non-crystalline S40Se39Sb14Te7 by ML-r2SCAN+D3 (remark: a learned potential made the glass) → formation energy per atom (ΔEf) 0.02 eV per atom
amorphous Si72Ta28 oxynitride with 23% N by ML-r2SCAN (remark: a learned potential made the glass) → formation energy per atom (ΔEf) -2.40 eV per atom
amorphous Ge26Te57Se17 by ML-r2SCAN+D3 (remark: a learned potential made the glass) → formation energy per atom (ΔEf) 0.01 eV per atom
non-crystalline Te58Sb27As15 by ML-r2SCAN+D3 (remark: a learned potential made the glass) → formation energy per atom (ΔEf) 0.04 eV per atom
non-crystalline Si46S22Sb17Te15 by ML-r2SCAN+D3 (remark: a learned potential made the glass) → formation energy per atom (ΔEf) -0.13 eV per atom
non-crystalline SiO2-SrO-MgO (17 mol% SrO and 8 mol% MgO, balance SiO2) by ML-r2SCAN (remark: a learned potential made the glass) → formation energy per atom (ΔEf) -3.00 eV per atom
amorphous Sc54Si30Ta16 oxynitride with 7% N by ML-r2SCAN (remark: a learned potential made the glass) → formation energy per atom (ΔEf) -3.15 eV per atom
Ga-La-Sc-Ti-O-N glass (cation ratio Ga:La:Sc:Ti = 37:33:23:7, N/(N+O) = 0.23) by ML-r2SCAN (remark: a learned potential made the glass) → formation energy per atom (ΔEf) -2.61 eV per atom
non-crystalline Al2O3-Ta2O5-SiO2 (39.2 mol% Al2O3 and 20.8 mol% Ta2O5, balance SiO2) by ML-r2SCAN (remark: a learned potential made the glass) → formation energy per atom (ΔEf) -3.01 eV per atom
non-crystalline Se84Al16 by ML-r2SCAN+D3 (remark: a learned potential made the glass) → formation energy per atom (ΔEf) -0.20 eV per atom
non-crystalline Te52Se43Ge5 by ML-r2SCAN+D3 (remark: a learned potential made the glass) → formation energy per atom (ΔEf) 0.05 eV per atom
amorphous Te27Ga11S62 by ML-r2SCAN+D3 (remark: a learned potential made the glass) → formation energy per atom (ΔEf) -0.14 eV per atom
non-crystalline Te73Si18Se9 by ML-r2SCAN+D3 (remark: a learned potential made the glass) → formation energy per atom (ΔEf) 0.03 eV per atom
amorphous Al65Mg27Si8 oxide by ML-r2SCAN (remark: a learned potential made the glass) → formation energy per atom (ΔEf) -3.05 eV per atom
non-crystalline Si0.76Ta0.24O1.62N0.33 by ML-r2SCAN (remark: a learned potential made the glass) → formation energy per atom (ΔEf) -2.52 eV per atom
amorphous Si77Mg23 oxynitride with 27% N by ML-r2SCAN (remark: a learned potential made the glass) → formation energy per atom (ΔEf) -2.34 eV per atom
amorphous Ga56Al33Y11 oxynitride with 6% N by ML-r2SCAN (remark: a learned potential made the glass) → formation energy per atom (ΔEf) -2.59 eV per atom
non-crystalline Si0.87Al0.13O1.22N0.48 by ML-r2SCAN (remark: a learned potential made the glass) → formation energy per atom (ΔEf) -2.31 eV per atom
non-crystalline Si0.64Y0.36O1.32N0.33 by ML-r2SCAN (remark: a learned potential made the glass) → formation energy per atom (ΔEf) -2.83 eV per atom
non-crystalline Si0.95Mg0.05O1.28N0.45 by ML-r2SCAN (remark: a learned potential made the glass) → formation energy per atom (ΔEf) -2.33 eV per atom
amorphous Si80Ti20 oxide by ML-r2SCAN (remark: a learned potential made the glass) → formation energy per atom (ΔEf) -2.94 eV per atom
non-crystalline La0.53Si0.47O1.35N0.26 by ML-r2SCAN (remark: a learned potential made the glass) → formation energy per atom (ΔEf) -3.07 eV per atom
non-crystalline Al2O3-Ta2O5 (48 mol% Ta2O5, balance Al2O3) by ML-r2SCAN (remark: a learned potential made the glass) → formation energy per atom (ΔEf) -3.02 eV per atom
amorphous As55Mg45 oxynitride with 21% N by ML-r2SCAN (remark: a learned potential made the glass) → formation energy per atom (ΔEf) -1.99 eV per atom
amorphous Ti63Si37 oxynitride with 20% N by ML-r2SCAN (remark: a learned potential made the glass) → formation energy per atom (ΔEf) -2.52 eV per atom
amorphous Si71Sr21Mg5Ta3 oxide by ML-r2SCAN (remark: a learned potential made the glass) → formation energy per atom (ΔEf) -3.01 eV per atom
non-crystalline SiO2-Y2O3-ZrO2-TiO2 (18.4 mol% ZrO2, 14.9 mol% Y2O3 and 4.6 mol% TiO2, balance SiO2) by ML-r2SCAN (remark: a learned potential made the glass) → formation energy per atom (ΔEf) -3.24 eV per atom
non-crystalline As47Te31Se22 by ML-r2SCAN+D3 (remark: a learned potential made the glass) → formation energy per atom (ΔEf) 0.07 eV per atom
non-crystalline Se65Ga17As10Sb8 by ML-r2SCAN+D3 (remark: a learned potential made the glass) → formation energy per atom (ΔEf) -0.28 eV per atom
Si-Ti-O-N glass (cation ratio Si:Ti = 95:5, N/(N+O) = 0.05) by ML-r2SCAN (remark: a learned potential made the glass) → formation energy per atom (ΔEf) -2.81 eV per atom
non-crystalline Si0.83Sc0.17O1.32N0.4 by ML-r2SCAN (remark: a learned potential made the glass) → formation energy per atom (ΔEf) -2.53 eV per atom
amorphous Si64Al36 oxynitride with 33% N by ML-r2SCAN (remark: a learned potential made the glass) → formation energy per atom (ΔEf) -2.28 eV per atom